These calculated values have been blurred a little, so none is exact

* diamond cubic Si in Fd-3m, germanium on the silicon site next to a nitrogen interstitial: approximate HSE06 +1/0 charge-state transition energy above the VBM 0.81 eV
* 4H-SiC, complex of substitutional P on the C sublattice and the Si vacancy: approximate HSE06 (remark: P_C–v_Si(0) can rearrange into a lower defect; P_C–v_Si(-1) can rearrange into a lower defect; P_C–v_Si can rearrange into a lower defect) (0/-1) level measured from the valence band maximum 1.78 eV
* corundum (Al2O3), Ca on Al's site next to a vacancy of O: approximate HSE06 ε(0/-1) referenced to the valence band edge 5.14 eV
* InP, vacancy-assisted Hf on In sites (with V_In) carrying total charge -2, zinc-blende: approximate r2SCAN activation energy for migration (in all three dimensions) 1.88 eV